# Surrogate-model predictions

Fm-3m RbCl(110) on Fm-3m K2Te(110) was studied in ML-r²SCAN+rVV10 with HSE06 band edges, where its valence-band offset (RbCl minus K₂Te) equals -3.08 eV.
YbV₅Cu₂₄O₃₀ (C2/m) was studied in ML-r²SCAN+U, where its shear modulus G equals 30.4 GPa.
glassy ZrO₂-SiO₂-ZnO (molar ratio 71:23:6) was studied in ML-r²SCAN+rVV10 (remark: a learned potential made the glass), where its modulus of elasticity equals 118 GPa.
Within ML-r²SCAN, Ba₄Au₃Ga (Pmm2) is found to have a bulk modulus of 29.5 GPa.
The (110) facet of Nb₂O₅ (C2/m) was studied in ML-r²SCAN, where its E_vac − E_VBM equals 6.93 eV.
Within ML-r²SCAN, Eu₂Si₅N₈ (R3m) is found to have a predicted band gap of 0.15 eV.
K₂TlVO₄ (Pmmn) was studied in ML-r²SCAN, where its CBM effective mass equals 2.16 m_e.
P4/nmm LaSF(001) on R-3m NaHoS2(10-14), fit 2 was studied in ML-r²SCAN+rVV10 with HSE06 band edges (remark: 4f levels left out), where its valence-band offset (LaSF minus NaHoS₂) equals -0.50 eV.